* Cd1 Te1 (F4̄3m), calculated at 300 K: ML-r2SCAN+rVV10 isotopically pure lattice thermal conductivity 5.4 W/(m K)